Estimated by a model fitted to DFT

With ML-HSE06, we obtain for the Be_i–Ca_Si center in 4H-SiC (remark: shallow levels aren't counted) a transition level above valence band (+1/0) of 0.54 eV.

With ML-HSE06, we obtain for the W_Hf–Te_O center in monoclinic HfO2 [P21/c, #14] a binding energy (positive if they attract) (Te_O(0) + W_Hf(+2) → Te_O–W_Hf(+2)) of 0.88 eV.